Surrogate-model predictions

{"formula": "cubic KMgF₃(110)/cubic GaP(110) interface", "xc": "ML-r2SCAN+rVV10", "work of separation [J/m^2]": 0.85}
{"formula": "tetragonal TiSb₂(101)/trigonal TiTe₂(0001) interface", "xc": "ML-r2SCAN+rVV10", "work of separation [J/m^2]": 0.59}
{"formula": "cubic RuSi(110)/layered antiperovskite Na₄OI₂(001) interface", "xc": "ML-r2SCAN+rVV10", "work of separation [J/m^2]": 0.4}
{"formula": "Fd-3m LaRu2(100) on P-6m2 LiPd(10-10)", "xc": "ML-r2SCAN+rVV10", "work of separation [J/m^2]": 3.07}
{"formula": "ilmenite-type CaSnO₃(101̄4)/cubic Rb₂Se(110) interface", "xc": "ML-r2SCAN+rVV10", "work of separation [J/m^2]": 0.88}
{"formula": "tetragonal Ti₄O₅(101)/rhombohedral B₆As(101̄1) interface", "xc": "ML-r2SCAN+rVV10", "remark": "this method failed a lab check: work of separation", "work of separation [J/m^2]": 3.46}
{"formula": "monoclinic MoO₂(100)/tetragonal CuBSe₂(110) interface", "xc": "ML-r2SCAN+rVV10", "remark": "this method failed a lab check: work of separation", "work of separation [J/m^2]": 1}
{"formula": "P42/mnm IrO2(100) on I41/amd HfSiO4(101)", "xc": "ML-r2SCAN+rVV10", "remark": "this method failed a lab check: work of separation", "work of separation [J/m^2]": 1.9}
{"formula": "cubic TmAu(110)/orthorhombic PtGe(001) interface", "xc": "ML-r2SCAN+rVV10", "work of separation [J/m^2]": 2.74}
{"formula": "Fm-3m Rh2P(110) on Cmcm Pd3Te2(010)", "xc": "ML-r2SCAN+rVV10", "work of separation [J/m^2]": 2.34}
{"formula": "NiAl(110) on MgCO3(10−14) (calcite structure)", "xc": "ML-r2SCAN+rVV10", "remark": "this method failed a lab check: a work of adhesion's change between two substrates", "work of separation [J/m^2]": 0.48}
{"formula": "cubic LaRh₂(100)/orthorhombic Ta₃N₅(110) interface", "xc": "ML-r2SCAN+rVV10", "remark": "this method failed a lab check: work of separation", "work of separation [J/m^2]": 2.59}